Estimated by a model fitted to DFT

the LiC(011) (Immm)/Pr2O2Se(01-11) (P-3m1) interface was studied in ML-predicted r2SCAN+rVV10, where its work of separation per unit area equals 0.7 J/m2.

Within ML-predicted r2SCAN+rVV10, NiAl(110) on Al2O3(0001) (corundum structure) (remark: this method failed a lab check: a work of adhesion's change between two substrates) is found to have an interface separation energy of 1.3 J/m2.

the YAg(100) (Pm-3m)/CuAu(110) (P4/mmm) interface was studied in ML-predicted r2SCAN+rVV10, where its work of separation per unit area equals 3.2 J/m2.

Within ML-predicted r2SCAN+rVV10, the TmAu(111) (Pm-3m)/FeAl3Si2(001) (Pbcn) interface is found to have a work of separation per unit area of 3 J/m2.

the TiAl(001) (P4/mmm)/Nb3Al2C(100) (P4_132) interface was studied in ML-predicted r2SCAN+rVV10, where its work of separation per unit area equals 4.3 J/m2.

the Nb3Ge(111) (Pm-3n)/K3Bi(10-10) (P6_3/mmc) interface was studied in ML-predicted r2SCAN+rVV10 (remark: this method failed a lab check: work of separation), where its work of separation per unit area equals 0.9 J/m2.

Within ML-predicted r2SCAN+rVV10, the Ag(111) (Fm-3m)/ZnF2(110) (P4_2/mnm) interface (remark: this method failed a lab check: work of separation) is found to have a work of separation per unit area of 0.6 J/m2.

Within ML-predicted r2SCAN+rVV10, the Ti2GaN(10-11) (P6_3/mmc)/Cr3Si(100) (Pm-3n) interface is found to have a work of separation per unit area of 3.3 J/m2.

Within ML-predicted r2SCAN+rVV10, the Au(110) (Fm-3m)/K2Te(111) (Fm-3m) interface (remark: this method failed a lab check: work of separation) is found to have a work of separation per unit area of 0.8 J/m2.

the ZnTe(111)A (F-43m)/Al2O3(0001) (R-3c) interface was studied in ML-predicted r2SCAN+rVV10, where its work of separation per unit area equals 0.5 J/m2.

Cmcm ScGe(010) on Pnma InSbS3(001) was studied in ML-predicted r2SCAN+rVV10 (remark: this method failed a lab check: work of separation), where its work of separation per unit area equals 1.5 J/m2.

Within ML-predicted r2SCAN+rVV10, P63/mmc Cr2AlC(10-10) on P63/mmc PtSn(10-10) is found to have a work of separation per unit area of 1.7 J/m2.

Within ML-predicted r2SCAN+rVV10, P63/mmc ZrNi3(10-10) on R-3m NaN3(11-20) (remark: this method failed a lab check: work of separation) is found to have a work of separation per unit area of 0.9 J/m2.

Within ML-predicted r2SCAN+rVV10, the CoB(210) (Pnma)/Mg2Sn(110) (Fm-3m) interface (remark: this method failed a lab check: work of separation) is found to have a work of separation per unit area of 2.2 J/m2.

the Li2Se(110) (Fm-3m)/Sr2GeSe4(100) (Ama2) interface was studied in ML-predicted r2SCAN+rVV10, where its work of separation per unit area equals 0.6 J/m2.

P6/mmm HfB2(10-11) on P42/mnm MgF2(110) was studied in ML-predicted r2SCAN+rVV10 (remark: this method failed a lab check: work of separation), where its work of separation per unit area equals 0.6 J/m2.

the Nb3Te(111) (Pm-3n)/V2AlC(0001) (P6_3/mmc) interface was studied in ML-predicted r2SCAN+rVV10, where its work of separation per unit area equals 4.2 J/m2.

the Ir(001)–S-terminated 211 MAX-type Ti2SC(0001) interface was studied in ML-predicted r2SCAN+rVV10 (remark: this method has passed no lab check, and failed one on pairs that react), where its interface separation energy equals 2.7 J/m2.

the WSi2(110) (I4/mmm)/Li2Te(111) (Fm-3m) interface was studied in ML-predicted r2SCAN+rVV10 (remark: this method failed a lab check: work of separation), where its work of separation per unit area equals 1.1 J/m2.

Within ML-predicted r2SCAN+rVV10, the MgCu2(100) (Fd-3m)/Li(100) (Im-3m) interface is found to have a work of separation per unit area of 2 J/m2.

P63/mmc Re(0001) on P6/mmm ZrB2(10-11) was studied in ML-predicted r2SCAN+rVV10, where its work of separation per unit area equals 4.4 J/m2.

Within ML-predicted r2SCAN+rVV10, Pm-3m NbIr3(111) on Cmc21 Al4CO4(010) (remark: this method failed a lab check: work of separation) is found to have a work of separation per unit area of 1.6 J/m2.

Within ML-predicted r2SCAN+rVV10, the CuPd(110)–VSi-terminated A15-type V3Si(001) interface (remark: this method has passed no lab check, and failed one on pairs that react) is found to have an interface separation energy of 4.3 J/m2.

Within ML-predicted r2SCAN+rVV10, the Ba2ZnAs2(010) (Ibam)/P(010) (Cmce) interface is found to have a work of separation per unit area of 0.6 J/m2.

Within ML-predicted r2SCAN+rVV10, Pm-3m LaZn(111) on P-31m Ta2N(0001) is found to have a work of separation per unit area of 3.2 J/m2.

the Ta5B6(111) (Cmmm)/Ti3AlN(100) (Pm-3m) interface was studied in ML-predicted r2SCAN+rVV10, where its work of separation per unit area equals 3.5 J/m2.

the Nb2AlC(0001) (P6_3/mmc)/Nb3B4(001) (Immm) interface was studied in ML-predicted r2SCAN+rVV10, where its work of separation per unit area equals 4.5 J/m2.

the W2C(010) (Pbcn)/YSi(010) (Cmcm) interface was studied in ML-predicted r2SCAN+rVV10, where its work of separation per unit area equals 2.9 J/m2.

the Mo3Ga(110) (Pm-3n)/PtGe2(010) (Pnnm) interface was studied in ML-predicted r2SCAN+rVV10, where its work of separation per unit area equals 3.5 J/m2.

Fd-3m NdPt2(100) on P63/mmc Tm(10-10) was studied in ML-predicted r2SCAN+rVV10, where its work of separation per unit area equals 3.8 J/m2.

Within ML-predicted r2SCAN+rVV10, Pm-3m HoTl(100) on P63/mmc NiSb(10-11) is found to have a work of separation per unit area of 3.3 J/m2.

the ScPt(111) (Pm-3m)/Ti2InN(0001) (P6_3/mmc) interface was studied in ML-predicted r2SCAN+rVV10, where its work of separation per unit area equals 3.7 J/m2.